Surrogate-model predictions

compound, symmetry, case, functional, remark, result
c-BN, -, interstitial Ni atom and Be occupying one B site side by side, ML-estimated HSE06, shallow levels aren't counted, 0/-1 charge-state transition energy above the VBM 4.06 eV
cuprite (Cu2O), -, Be-on-Cu substitution next to an empty Cu lattice site, estimated HSE06, -, stabilization energy of the pair in Be_Cu(+1) + v_Cu(-1) → Be_Cu–v_Cu(0) 1.13 eV
β-Ga2O3, -, B on Ga's site next to Lu on Ga's site, ML-estimated HSE06, shallow levels aren't counted, thermodynamic +1/0 level above the valence band 0.67 eV
bixbyite Sc2O3, -, Si replacing a Sc atom beside Ca in place of one Sc atom, ML-predicted HSE06, -, fixed-charge binding energy for Ca_Sc(-1) + Si_Sc(-1) → Ca_Sc–Si_Sc(-2) 0.01 eV
cubic diamond (C), -, Ni on the C sublattice with one P atom in place of a host C atom as its nearest neighbour, ML-predicted HSE06, -, binding energy of the pair in charge state 0 1.14 eV
sapphire (Al2O3), -, "In at an Al site next to an extra, interstitial H atom", surrogate HSE06, -, binding energy (Fermi level at the valence band's top) -0.05 eV
monoclinic HfO2, -, complex of Ni at a Hf site and W at a Hf site, ML-estimated HSE06, -, binding energy (positive if they attract) (Fermi level at mid-gap) 1.14 eV
"Hf0.5Zr0.5O2 in hafnia's polar orthorhombic form, with Hf and Zr in alternate (001) planes", -, W_Hf substitutional defect immediately neighbouring a vacancy on the Zr sublattice, ML-HSE06, shallow levels aren't counted, transition level below conduction band (-2/-3) 1.67 eV
GeO2, P3121, "Bi migration by the interstitial mechanism, α-quartz, charge +5", surrogate HSE06, -, migration energy 1.34 eV
α-GaN, -, Hf on Ga's site next to Re on Ga's site, surrogate HSE06, -, energy released by the reaction Hf_Ga(+1) + Re_Ga(+1) → Hf_Ga–Re_Ga(+2) -0.21 eV
CaF2, Fm-3m, first-neighbour pair formed by the Si_Ca substitutional defect and substitutional Zn on the Ca site, estimated HSE06, -, binding energy (Fermi level at the conduction band's bottom) 0.23 eV
diamond-cubic Ge, -, Fe_i interstitial beside a Pt_Ge substitution, surrogate HSE06, -, binding energy (positive if they attract) (Pt_Ge(-1) + Fe_i(0) → Pt_Ge–Fe_i(-1)) 0.85 eV